Estimates for ideal, clean interfaces

With ML-predicted r2SCAN+rVV10, we obtain for the TiAl(101)/TiB(101) interface (remark: this method has passed no lab check, and failed one on pairs that react) a work of separation (WoS) of 3.71 J/m2.
With ML-predicted r2SCAN+rVV10, we obtain for LaRh(010) [Cmcm] on a ZnSb(010) [Pbca] substrate (remark: this method failed a lab check: work of separation) a work of interfacial separation of 1.54 J/m2.
With ML-predicted r2SCAN+rVV10, we obtain for P63/mmc Ta2GaC(0001) on Fm-3m Rb2S(110) (remark: this method failed a lab check: work of separation) a work of interfacial separation of 1.24 J/m2.
With ML-predicted r2SCAN+rVV10, we obtain for PdCu₃(100) [Pm3̄m] on a WC(101̄1) [P6̄m2] substrate a work of interfacial separation of 3.77 J/m2.
With ML-predicted r2SCAN+rVV10, we obtain for Re(0001) on Ti-ended TiB2(0001) (aluminium diboride structure) (remark: this method has passed no lab check, and failed one on pairs that react) a work of separation (WoS) of 5.61 J/m2.
Calculations on SrAg₅(0001) [P6/mmm] on a Sn(110) [I4₁/amd] substrate with ML-predicted r2SCAN+rVV10 yield a work of interfacial separation of 1.66 J/m2.
With ML-predicted r2SCAN+rVV10, we obtain for Fm-3m Cu(110) on Pm-3m TbZn(110) a work of interfacial separation of 2.91 J/m2.
With ML-predicted r2SCAN+rVV10, we obtain for In(001) [I4/mmm] on a FeAl₆(111) [Cmcm] substrate a work of interfacial separation of 1.36 J/m2.
With ML-predicted r2SCAN+rVV10, we obtain for V₂AlC(0001) [P6₃/mmc] on a Hf₅Si₃(101̄0) [P6₃/mcm] substrate a work of interfacial separation of 4.83 J/m2.
With ML-predicted r2SCAN+rVV10, we obtain for P63/mmc InSe(0001) on Pnma SrGd2O4(100) a work of interfacial separation of 0.33 J/m2.
Calculations on LaH₂(110) [Fm3̄m] on a Pd₇Se₂(001) [P2₁/c] substrate with ML-predicted r2SCAN+rVV10 yield a work of interfacial separation of 2.98 J/m2.
With ML-predicted r2SCAN+rVV10, we obtain for TaP(001) [I4₁md] on a GaAs(110) [F4̄3m] substrate (remark: this method failed a lab check: work of separation) a work of interfacial separation of 2.99 J/m2.
Calculations on FePt(001) [P4/mmm] on a TmIn₃(110) [Pm3̄m] substrate with ML-predicted r2SCAN+rVV10 yield a work of interfacial separation of 2.97 J/m2.
With ML-predicted r2SCAN+rVV10, we obtain for Sc₅Ge₃(101̄0) [P6₃/mcm] on a Co(110) [Fm3̄m] substrate a work of interfacial separation of 3.57 J/m2.
With ML-predicted r2SCAN+rVV10, we obtain for Bi(011̄5) [R3̄m] on a RbPrSe₂(101̄1) [R3̄m] substrate (remark: this method failed a lab check: work of separation) a work of interfacial separation of 0.41 J/m2.
With ML-predicted r2SCAN+rVV10, we obtain for the Ag(111)/TaSi₂(112̄1) interface (remark: this method has passed no lab check, and failed one on pairs that react) a work of separation (WoS) of 2.22 J/m2.
Calculations on P21/m Ir4Si5(10-1) on F-43m AlSb(110) with ML-predicted r2SCAN+rVV10 (remark: this method failed a lab check: work of separation) yield a work of interfacial separation of 1.53 J/m2.
Calculations on ZrW₂(100) [Fd3̄m] on a ZrB₁₂(100) [Fm3̄m] substrate with ML-predicted r2SCAN+rVV10 yield a work of interfacial separation of 6.13 J/m2.
With ML-predicted r2SCAN+rVV10, we obtain for WC(101̄0) [P6̄m2] on an Ag₂SO₄(111) [Fddd] substrate (remark: this method failed a lab check: work of separation) a work of interfacial separation of 1.26 J/m2.
Calculations on the Os(0001)/WO₃(010) interface with ML-predicted r2SCAN+rVV10 (remark: this method failed a lab check: a work of adhesion's change between two substrates) yield a work of separation (WoS) of 0.87 J/m2.
With ML-predicted r2SCAN+rVV10, we obtain for Mo(111) [Im3̄m] on an YSi(010) [Cmcm] substrate a work of interfacial separation of 3.24 J/m2.
Calculations on La(0001) [P6₃/mmc] on a Rb₂Se(111) [Fm3̄m] substrate with ML-predicted r2SCAN+rVV10 (remark: this method failed a lab check: work of separation) yield a work of interfacial separation of 0.45 J/m2.
Calculations on Er(101̄0) [P6₃/mmc] on a Ba₂SnO₄(001) [I4/mmm] substrate with ML-predicted r2SCAN+rVV10 (remark: this method failed a lab check: work of separation) yield a work of interfacial separation of 1.37 J/m2.
Calculations on P-3m1 ZrTe2(0001) on Pm-3m ScAl3(100) with ML-predicted r2SCAN+rVV10 yield a work of interfacial separation of 0.85 J/m2.
With ML-predicted r2SCAN+rVV10, we obtain for the K(110)/CaWO₄(001) interface (remark: this method failed a lab check: a work of adhesion's change between two substrates) a work of separation (WoS) of 0.56 J/m2.
Calculations on Cu₃Al(100) [Pmmn] on an ErMg(111) [Pm3̄m] substrate with ML-predicted r2SCAN+rVV10 yield a work of interfacial separation of 2.72 J/m2.
Calculations on LaCd(100) [Pm3̄m] on a Cs₂S₃(010) [Cmc2₁] substrate with ML-predicted r2SCAN+rVV10 (remark: this method failed a lab check: work of separation) yield a work of interfacial separation of 2.37 J/m2.
With ML-predicted r2SCAN+rVV10, we obtain for SrMoO₄(001) [I4₁/a] on a BiOCl(001) [P4/nmm] substrate a work of interfacial separation of 0.56 J/m2.
Calculations on Al(111) [Fm3̄m] on a LaCuOSe(101) [P4/nmm] substrate with ML-predicted r2SCAN+rVV10 (remark: this method failed a lab check: work of separation) yield a work of interfacial separation of 1.14 J/m2.
Calculations on IrO₂(100) [P4₂/mnm] on a Gd₂O₃(110) [Ia3̄] substrate with ML-predicted r2SCAN+rVV10 (remark: this method failed a lab check: work of separation) yield a work of interfacial separation of 2.56 J/m2.
Calculations on Ca₂AsI(101̄4) [R3̄m] on a CuPN₂(101) [I4̄2d] substrate with ML-predicted r2SCAN+rVV10 yield a work of interfacial separation of 2.07 J/m2.
Calculations on V₃B₂(110) [P4/mbm] on a ZrO₂(100) [P4₂/nmc] substrate with ML-predicted r2SCAN+rVV10 (remark: this method failed a lab check: work of separation) yield a work of interfacial separation of 2.46 J/m2.